Learned estimates of DFT results.

ML-r2SCAN meta-GGA run on Mo₉NiSn₆ (space group I4̄2m) finished: bulk modulus = 168 GPa
ML-r2SCAN meta-GGA run on BaPt₆Si₄ (space group P6̄m2) finished: bulk modulus = 175 GPa
ML-DFT (PBEsol) run on BaPbO (space group P4/nmm) finished: bulk modulus = 44.1 GPa
ML-r2SCAN+rVV10 run on AgTiPS5 (space group P-1) finished: bulk modulus = 23.3 GPa
ML-r2SCAN meta-GGA run on Pt₂Au₁₃ (space group P1̄) finished: bulk modulus = 163 GPa
ML-r2SCAN meta-GGA run on Mn4Ni7Zn (space group P4mm) finished: bulk modulus = 163 GPa
ML-DFT (PBEsol) run on Ga₃Nb₄O₈Te (space group Cm) finished: bulk modulus = 103 GPa
ML-r2SCAN meta-GGA run on Zr₂HfGeO₈ (space group I4̄2m) finished: bulk modulus = 226 GPa
ML-r2SCAN meta-GGA run on AgCuF3 (space group P63/mmc) finished: bulk modulus = 85 GPa
ML-r2SCAN+rVV10 run on TaNi2 (space group Fd-3m) finished: bulk modulus = 253 GPa
ML-r2SCAN meta-GGA run on SiCa₂Cu₂ (space group C2/m) finished: bulk modulus = 54 GPa
ML-r2SCAN meta-GGA run on In₈Cu₂Pd₃Pt₃ (space group Pnn2) finished: bulk modulus = 121 GPa
ML-r2SCAN meta-GGA run on Zr₃MoN₆ (space group Cmc2₁) finished: bulk modulus = 191 GPa
ML-r2SCAN+rVV10 run on YScS₃ (space group P2₁/m) finished: bulk modulus = 67 GPa
ML-r2SCAN+rVV10 run on CdHg₄TeRh₄Au₃ (space group I4̄m2) finished: bulk modulus = 133 GPa
ML-r2SCAN+rVV10 run on Ca₂InSbO₆ (space group Fm3̄m) finished: bulk modulus = 164 GPa
ML-r2SCAN meta-GGA run on Sc₃AsO₇ (space group C222₁) finished: bulk modulus = 195 GPa
ML-r2SCAN meta-GGA run on SrNbN₂ (space group P2₁/c) finished: bulk modulus = 104 GPa
ML-r2SCAN meta-GGA run on Li₅Nb₅WO₁₈ (space group P1) finished: bulk modulus = 115 GPa
ML-r2SCAN meta-GGA run on Zr4Co2SbP (space group P21/c) finished: bulk modulus = 136 GPa
ML-r2SCAN meta-GGA run on BaMg₈ScGaPd (space group R3m) finished: bulk modulus = 41.1 GPa
ML-r2SCAN meta-GGA run on Ta₇CoNi₃P₂₅ (space group I422) finished: bulk modulus = 161 GPa
ML-r2SCAN meta-GGA run on Ba₄InSi (space group C2/c) finished: bulk modulus = 16.6 GPa
ML-r2SCAN+rVV10 run on InCSO₃F₃ (space group P1̄) finished: bulk modulus = 13.4 GPa
ML-r2SCAN meta-GGA run on LiPtSb (space group P63/mmc) finished: bulk modulus = 98 GPa
ML-r2SCAN meta-GGA run on NaYHf₃CN₄ (space group P6₃mc) finished: bulk modulus = 169 GPa
ML-r2SCAN meta-GGA run on Nb14Cr2BiSb9 (space group P2/m) finished: bulk modulus = 125 GPa
ML-r2SCAN meta-GGA run on ZrNiAuIn (space group F4̄3m) finished: bulk modulus = 148 GPa
ML-r2SCAN meta-GGA run on TiNb₄N₁₀ (space group P4/mmm) finished: bulk modulus = 223 GPa
ML-r2SCAN meta-GGA run on Cs₂ZrTe₃ (space group P2₁/c) finished: bulk modulus = 14.2 GPa
ML-r2SCAN meta-GGA run on V₄FeCo₇Si₈Ni₂₄ (space group Immm) finished: bulk modulus = 224 GPa
ML-r2SCAN meta-GGA run on RaRh₂P₄ (space group I4/mmm) finished: bulk modulus = 116 GPa